# Machine-learning estimates for real and hypothetical materials (not calculations)

Calculations on (B,Be)Ox-inserted amorphous SiO₂/HfO₂ (inserted cations: 50% B, 50% Be) with ML-r2SCAN (remark: a learned potential made the glass; this method failed a lab check; the HfO2 is largely crystalline) yield a threshold voltage shift of 0.00 V.

Calculations on (Zr,Al)Ox-inserted amorphous SiO₂/HfO₂ (inserted cations: 75% Zr, 25% Al) with ML-r2SCAN (remark: a learned potential made the glass; this method failed a lab check; the HfO2 is largely crystalline) yield a threshold voltage shift of -0.03 V.

Calculations on (Pr,Mo)Ox-inserted amorphous SiO₂/HfO₂ (inserted cations: 50% Pr, 50% Mo) with ML-r2SCAN (remark: a learned potential made the glass; this method failed a lab check; the HfO2 is largely crystalline) yield a threshold voltage shift of -0.41 V.

Calculations on (Li,Sn)Ox-inserted amorphous SiO₂/HfO₂ (inserted cations: 75% Li, 25% Sn) with ML-r2SCAN (remark: a learned potential made the glass; this method failed a lab check; the HfO2 is largely crystalline) yield a threshold voltage shift of -0.71 V.

With ML-r2SCAN, we obtain for amorphous SiO2/HfO2 with an oxide layer of 50% Ga and 50% V (remark: a learned potential made the glass; this method failed a lab check; the HfO2 is largely crystalline) a threshold voltage shift of -0.02 V.

With ML-r2SCAN, we obtain for (Po,Nd)Ox-inserted amorphous SiO₂/HfO₂ (inserted cations: 75% Po, 25% Nd) (remark: a learned potential made the glass; this method failed a lab check; the HfO2 is largely crystalline) a threshold voltage shift of -0.80 V.

Calculations on (B,Y)Ox-inserted amorphous SiO₂/HfO₂ (inserted cations: 75% B, 25% Y) with ML-r2SCAN (remark: a learned potential made the glass; this method failed a lab check; the HfO2 is largely crystalline) yield a threshold voltage shift of -0.23 V.

With ML-r2SCAN, we obtain for amorphous SiO2/HfO2 with an oxide layer of 75% Y and 25% Na (remark: a learned potential made the glass; this method failed a lab check; the HfO2 is largely crystalline) a threshold voltage shift of -0.82 V.

With ML-r2SCAN, we obtain for an amorphous SiO₂–HfO₂ dielectric stack whose P–Lu–O interlayer contains 10.9×10¹⁴ cations per square centimetre (50% P and 50% Lu) (remark: a learned potential made the glass; this method failed a lab check; the HfO2 is largely crystalline) a threshold voltage shift of -0.27 V.

Calculations on (Ra,Na)Ox-inserted amorphous SiO₂/HfO₂ (inserted cations: 75% Ra, 25% Na) with ML-r2SCAN (remark: a learned potential made the glass; this method failed a lab check; the HfO2 is largely crystalline) yield a threshold voltage shift of -1.38 V.

With ML-r2SCAN, we obtain for (Tb,Na)Ox-inserted amorphous SiO₂/HfO₂ (inserted cations: 75% Tb, 25% Na) (remark: a learned potential made the glass; this method failed a lab check; the HfO2 is largely crystalline) a threshold voltage shift of -0.82 V.

Calculations on an amorphous SiO₂/HfO₂ gate stack with GaO_x dipole layer with ML-r2SCAN (remark: a learned potential made the glass; this method failed a lab check; the HfO2 is largely crystalline) yield a threshold voltage shift of 0.13 V.